Surrogate-model predictions

We ran ML-r2SCAN+rVV10 on a cubic Al(111)/tetragonal NdOBr(001) stack (remark: this method failed a lab check: work of separation) and found that its work of separation (WoS) is 0.25 J/m².
When R-3 Mo3Te4(10-11) on R-3m CuInO2(01-12) is calculated with ML-r2SCAN+rVV10 (remark: this method failed a lab check: work of separation), the work of separation (WoS) is 0.53 J/m².